Estimates, from a fitted model

ML-estimated Debye temperature [K]:
silver selenide AgSe$_{2}$ = 186
hexagonal nickel cobalt phosphide Ni$_{1.18}$Co$_{0.82}$P (P$\bar{6}$2m, no. 189) = 426
cerium magnesium silicide CeMgSi = 312
potassium nickel arsenide KNiAs = 218
Dy$_{2}$NiGa$_{8}$ intermetallic = 313
CuIr$_{2}$Te$_{3.89}$S$_{0.11}$ = 159
sodium aluminum germanide Na$_{2}$Al$_{2}$Ge$_{3}$ = 279
MnTe$_{1.67}$O$_{0.1}$ = 200
BaAgAs$_{0.8}$P$_{0.2}$ = 231
strontium terbium palladium selenide SrTb$_{2}$PdSe$_{5}$ = 223
SeGe$_{5}$ = 277
Ti$_{0.54}$Nb$_{0.154}$Ta$_{0.066}$Fe$_{0.24}$C = 770
cesium copper selenide CsCuSe$_{3}$ = 148
Ni$_{0.64}$Cu$_{0.36}$ intermetallic = 416
CdPBiO = 173
CaRh1.6Pt0.4Ge2 (I4/mmm) = 305
TaSi = 406
Al$_{2}$Ga$_{2}$Ni$_{4}$Ta$_{2}$Ti = 363
Ru$_{2}$Sb$_{2}$Sr = 238
Gd$_{3}$Ge$_{3}$Os$_{7}$ = 270
PtAs$_{1.34}$Ge$_{0.66}$ = 308
DyCr2Pd4Ge6 = 315
EuMg2Cr9 = 397
HfZrTiVS = 321
Ba$_{0.88}$Sr$_{0.12}$Pb$_{3}$ intermetallic = 130
copper arsenide Cu$_{5}$As$_{4}$ = 283
ErV6Ga6 = 461
hexagonal TaSe$_{0.47}$S$_{1.53}$ (P6$_{3}$/mmc, no. 194) = 225
TmIr2B2 = 261
YCr$_{3}$ intermetallic = 377
La1.5CuB0.5S4 = 291
BeV$_{3}$ intermetallic = 439